ML-DFT-r2SCAN predicts that KP4O6(N3) [P6/mmm] has a B/G ratio of 1.75.

ML-r2SCAN+rVV10 predicts that Cs$_{3}$Ru$_{2}$I$_{9}$ [P-43m] has a B/G ratio of 1.92.